Estimated by a model fitted to DFT

Within ML-HSE06, Y on Zn's site next to Y on Zn's site in zinc-blende ZnSe in F-43m is found to have a binding energy (positive if they attract) (between neutral defects) of -0.17 eV.
A pair made of interstitial vanadium and Ta at the Zn position in InGaZnO₄ in P2/m, no. 10 (compositionally ordered alloy) was studied in ML-HSE06, where its binding energy (positive if they attract) (Fermi level at the valence band's top) equals -1.99 eV.
A pair made of interstitial Li and P at the Se position (Liᵢ–P_{Se}) in 2H-WSe₂ in P6₃/mmc, no. 194 was studied in surrogate HSE06, where its binding energy (positive if they attract) (between neutral defects) equals 1.87 eV.
Within estimated HSE06, Al on Si's site next to Sr on Si's site in beta-Si3N4 in P63/m is found to have a binding energy (positive if they attract) (Al_Si(-1) + Sr_Si(+1) → Al_Si–Sr_Si(0)) of 0.86 eV.
Within ML-predicted HSE06, a pair made of Sr at the In position and Sn at the In position (Sr_{In}–Sn_{In}) in bixbyite In₂O₃ is found to have a binding energy (positive if they attract) (Sn_In(+1) + Sr_In(-1) → Sn_In–Sr_In(0)) of 0.47 eV.
Within ML-estimated HSE06, a pair made of interstitial F and P at the Ga position (Fᵢ–P_{Ga}) in wurtzite GaN is found to have a binding energy (positive if they attract) (P_Ga(+2) + F_i(-1) → P_Ga–F_i(+1)) of 1.11 eV.
Within estimated HSE06, a pair made of interstitial Co and O at the As position (Coᵢ–O_{As}) in zinc-blende GaAs in F-43m, no. 216 is found to have a binding energy (positive if they attract) (O_As(-1) + Co_i(+1) → O_As–Co_i(0)) of 0.96 eV.
A pair made of N at the O position and Mo at the Ge position (N_{O}–Mo_{Ge}) in rutile GeO₂ in P4₂/mnm, no. 136 was studied in ML-HSE06, where its binding energy (positive if they attract) (Fermi level at the valence band's top) equals -1.65 eV.
A pair made of interstitial N and a Si vacancy (Nᵢ–V_{Si}) in alpha-quartz SiO₂ in P3₂21, no. 154 was studied in ML-predicted HSE06, where its binding energy (positive if they attract) (v_Si(0) + N_i(0) → v_Si–N_i(0)) equals 4.11 eV.
Mg on Zn's site next to Zr on Zn's site in zinc-blende ZnS in F-43m was studied in ML-estimated HSE06, where its binding energy (positive if they attract) (Mg_Zn(0) + Zr_Zn(+2) → Mg_Zn–Zr_Zn(+2)) equals 0.08 eV.
Within ML-HSE06, Fe on Hf's site next to Zr on Hf's site in HfO2 in Pca21 is found to have a binding energy (positive if they attract) (Fermi level at the host's own trapped hole's level) of 0 eV.
Within ML-predicted HSE06, a pair made of interstitial N and a substitutional Mg atom (Nᵢ–Mg_{C}) in C in Fd-3m, no. 227 is found to have a binding energy (positive if they attract) (Mg_C(0) + N_i(+1) → Mg_C–N_i(+1)) of 4.59 eV.
Within ML-estimated HSE06, Ca on Al's site next to K on Al's site in alpha-Al2O3 in R-3c is found to have a binding energy (positive if they attract) (Fermi level at mid-gap) of -0.54 eV.
A pair made of interstitial Co and interstitial Co (Coᵢ–Coᵢ) in cassiterite (SnO₂) was studied in ML-HSE06, where its binding energy (positive if they attract) (Co_i(+1) + Co_i(+2) → Co_i–Co_i(+3)) equals -0.58 eV.
Sb on Si's site next to interstitial Na in diamond cubic Si in Fd-3m was studied in surrogate HSE06, where its binding energy (positive if they attract) (Fermi level at the conduction band's bottom) equals -0.05 eV.
Within ML-predicted HSE06, a pair made of interstitial Fe and Sc at the Zr position (Feᵢ–Sc_{Zr}) in monoclinic ZrO₂ in P2₁/c, no. 14 is found to have a binding energy (positive if they attract) (Sc_Zr(0) + Fe_i(+3) → Sc_Zr–Fe_i(+3)) of 0.65 eV.
A pair made of Re at the Al position and Li at the Al position (Re_{Al}–Li_{Al}) in wurtzite AlN in P6₃mc, no. 186 was studied in ML-predicted HSE06, where its binding energy (positive if they attract) (Li_Al(-2) + Re_Al(+1) → Li_Al–Re_Al(-1)) equals 1.34 eV.
Within ML-estimated HSE06, a pair made of Si at the Ca position and S at the F position (Si_{Ca}–S_{F}) in CaF₂ in Fm-3m, no. 225 is found to have a binding energy (positive if they attract) (between neutral defects) of 3.47 eV.
A pair made of Sn at the C position and Al at the Si position (Sn_{C}–Al_{Si}) in 3C-SiC in F-43m, no. 216 was studied in ML-predicted HSE06, where its binding energy (positive if they attract) (Al_Si(-1) + Sn_C(+2) → Al_Si–Sn_C(+1)) equals 1.55 eV.
A vacancy of Si next to interstitial Li in zinc-blende SiGe in F-43m (an ordered alloy) was studied in surrogate HSE06, where its binding energy (positive if they attract) (v_Si(-1) + Li_i(+1) → v_Si–Li_i(0)) equals 0.8 eV.
Within ML-predicted HSE06, a pair made of Li at the B position and C at the N position (Li_{B}–C_{N}) in h-BN in P6₃/mmc, no. 194 is found to have a binding energy (positive if they attract) (Fermi level at the valence band's top) of 3.39 eV.
Cu on Hf's site next to Ta on Zr's site in HfZrO4 in Pc (an ordered alloy) was studied in surrogate HSE06, where its binding energy (positive if they attract) (Fermi level at mid-gap) equals 0.67 eV.
A pair made of Ge at the Mo position and C at the S position (Ge_{Mo}–C_{S}) in 2H-MoS₂ in P6₃/mmc, no. 194 was studied in ML-predicted HSE06, where its binding energy (positive if they attract) (C_S(-1) + Ge_Mo(-1) → C_S–Ge_Mo(-2)) equals 0.33 eV.
A pair made of interstitial vanadium and Ti at the Ga position in β-Ga₂O₃ was studied in surrogate HSE06, where its binding energy (positive if they attract) (Fermi level at mid-gap) equals -0.82 eV.